Machine-learning estimates, not calculations

Task: estimate the ML-estimated r2SCAN+rVV10 result for Im-3m Na(100) on P63/mmc Dy(0001).
Answer: interfacial work of separation 0.86 J/m^2

Task: estimate the ML-estimated r2SCAN+rVV10 result for a cubic Fe (100)/fcc Rh (100) junction.
Answer: interfacial work of separation 4.82 J/m^2

Q: What does ML-estimated r2SCAN+rVV10 give for a cubic PdCu3 (100)/tetragonal SrMoO4 (001) junction (remark: this method failed a lab check: work of separation)?
A: The interfacial work of separation is 0.9 J/m^2.

Task: estimate the ML-estimated r2SCAN+rVV10 result for a monoclinic Co2Al9 (001)/orthorhombic CaBr2 (010) junction (remark: this method failed a lab check: work of separation).
Answer: interfacial work of separation 0.41 J/m^2

Q: What does ML-estimated r2SCAN+rVV10 give for a hexagonal Mo2GaC (0001)/orthorhombic NiSi (001) junction?
A: The interfacial work of separation is 4.26 J/m^2.

Q: What does ML-estimated r2SCAN+rVV10 give for a cubic Laves phase PrPt2 (110)/hexagonal Nb3S4 (10-10) junction?
A: The interfacial work of separation is 2.11 J/m^2.

Task: estimate the ML-estimated r2SCAN+rVV10 result for a β-Ba2TiO4 (10-1)/antiperovskite Sr3BiN (110) junction.
Answer: interfacial work of separation 0.94 J/m^2

Q: What does ML-estimated r2SCAN+rVV10 give for a monoclinic MoO2 (10-1)/tetragonal Hf3Ge2 (110) junction?
A: The interfacial work of separation is 3.86 J/m^2.

Task: estimate the ML-estimated r2SCAN+rVV10 result for a hexagonal ScB2 (10-11)/cubic ZrMo2 (111) junction.
Answer: interfacial work of separation 4.55 J/m^2

Q: What does ML-estimated r2SCAN+rVV10 give for an orthorhombic PbBr2 (001)/chalcopyrite CaGeN2 (101) junction?
A: The interfacial work of separation is 0.95 J/m^2.

Q: What does ML-estimated r2SCAN+rVV10 give for CuAu(101) on Mo-ended Mo3Si(001) (A15 structure) (remark: this method has passed no lab check, and failed one on pairs that react)?
A: The interfacial work of separation is 3.17 J/m^2.

Q: What does ML-estimated r2SCAN+rVV10 give for a cubic HoTl (111)/tetragonal MnGa (001) junction?
A: The interfacial work of separation is 2.65 J/m^2.

Q: What does ML-estimated r2SCAN+rVV10 give for Sr(111) on Mg-ended KMgF3(001) (cubic perovskite structure) (remark: this method failed a lab check: a work of adhesion's change between two substrates)?
A: The interfacial work of separation is 0.41 J/m^2.

Task: estimate the ML-estimated r2SCAN+rVV10 result for a FeB-type ZrGe (001)/fcc Al (110) junction.
Answer: interfacial work of separation 1.91 J/m^2

Q: What does ML-estimated r2SCAN+rVV10 give for an orthorhombic CaSO4 (001)/monazite NdPO4 (001) junction?
A: The interfacial work of separation is 0.82 J/m^2.

Task: estimate the ML-estimated r2SCAN+rVV10 result for P63/mmc Ti3AlC2(0001) on P63/mmc Lu(0001).
Answer: interfacial work of separation 3.24 J/m^2

Task: estimate the ML-estimated r2SCAN+rVV10 result for Pmmn RuB2(110) on P4/mmm TiAlN2(001) [rock salt (100)].
Answer: interfacial work of separation 2.58 J/m^2

Q: What does ML-estimated r2SCAN+rVV10 give for a tetragonal FePt (100)/orthorhombic V2MoO8 (010) junction (remark: this method failed a lab check: work of separation)?
A: The interfacial work of separation is 2.7 J/m^2.

Q: What does ML-estimated r2SCAN+rVV10 give for a tetragonal MnGa (001)/cubic CsF (100) junction (remark: this method failed a lab check: work of separation)?
A: The interfacial work of separation is 0.2 J/m^2.

Q: What does ML-estimated r2SCAN+rVV10 give for a hexagonal Zr5Ge3 (10-10)/bcc W (100) junction?
A: The interfacial work of separation is 4.93 J/m^2.

Task: estimate the ML-estimated r2SCAN+rVV10 result for CoAl(110) on TiSi-ended Ti5Si3(0001) (Mn5Si3 structure) (remark: this method has passed no lab check, and failed one on pairs that react).
Answer: interfacial work of separation 3.44 J/m^2

Task: estimate the ML-estimated r2SCAN+rVV10 result for CuAu (101) in contact with Mo2C (101) (remark: this method has passed no lab check, and failed one on pairs that react).
Answer: interfacial work of separation 2.91 J/m^2

Task: estimate the ML-estimated r2SCAN+rVV10 result for P63/mmc TiSe(10-10) on Fd-3m LaPt2(100).
Answer: interfacial work of separation 1.69 J/m^2

Q: What does ML-estimated r2SCAN+rVV10 give for a hexagonal NbN (10-12)/rhombohedral PdCoO2 (01-12) junction?
A: The interfacial work of separation is 4.2 J/m^2.

Q: What does ML-estimated r2SCAN+rVV10 give for RuAl (110) in contact with Mo-terminated SrMoO3 (001) (remark: this method has passed no lab check, and failed one on pairs that react)?
A: The interfacial work of separation is 2.57 J/m^2.

Task: estimate the ML-estimated r2SCAN+rVV10 result for Cmcm ScGe2(021) on Cmcm LaRh(010).
Answer: interfacial work of separation 2.25 J/m^2

Task: estimate the ML-estimated r2SCAN+rVV10 result for a fluorite-type HgF2 (100)/orthorhombic CaTiO3 (010) junction.
Answer: interfacial work of separation 1.64 J/m^2

Task: estimate the ML-estimated r2SCAN+rVV10 result for a cubic HfPdSn (110)/zinc-blende AlSb (110) junction.
Answer: interfacial work of separation 2.32 J/m^2

Q: What does ML-estimated r2SCAN+rVV10 give for Cu (111) in contact with MoB (110) (remark: this method has passed no lab check, and failed one on pairs that react)?
A: The interfacial work of separation is 3.48 J/m^2.

Q: What does ML-estimated r2SCAN+rVV10 give for a hexagonal Mg (0001)/rhombohedral MgTiO3 (0001) junction (remark: this method failed a lab check: work of separation)?
A: The interfacial work of separation is 0.9 J/m^2.

Task: estimate the ML-estimated r2SCAN+rVV10 result for a trigonal ZrTe2 (0001)/cubic SrMg (111) junction.
Answer: interfacial work of separation 1.23 J/m^2

Task: estimate the ML-estimated r2SCAN+rVV10 result for Cmcm FeAl6(001) on Pm-3m NdCd(110).
Answer: interfacial work of separation 2.2 J/m^2